These calculated values have been blurred a little, so none is exact

Within approximate HSE06, a complex of substitutional Mg on the Hf sublattice and Y substituting for Hf in monoclinic HfO2 is found to have a -1/-3 thermodynamic level (from VBM) of 1.19 eV. Within approximate HSE06, the Ta_Hf-Y_Zr complex in HfZrO4 (space group Pc) (an ordered alloy) (remark: some electrons of Ta_Hf–Y_Zr(-3) may be the host's own; some electrons of Ta_Hf–Y_Zr(-4) may be the host's own) is found to have a -3/-4 thermodynamic level (from VBM) of 5.12 eV. Within approximate HSE06, the F_O-Mg_Ga pair in β-Ga2O3 is found to have a transition level above valence band (+1/0) of 0.76 eV. The Si vacancy beside a Ge_Si substitution in α-quartz SiO2 (space group P3221) was studied in approximate HSE06 (remark: Ge_Si–v_Si(-1) may not be converged; Ge_Si–v_Si(-2) can rearrange into a lower defect; Ge_Si–v_Si(-2) may not be converged; Ge_Si–v_Si can rearrange into a lower defect), where its -1/-2 thermodynamic level (from VBM) equals 4.67 eV. Substitutional Ca on the Al site immediately neighbouring Ti substituting for Al in alpha-Al2O3 (space group R-3c) was studied in approximate HSE06, where its +1/0 thermodynamic level (from VBM) equals 0.45 eV.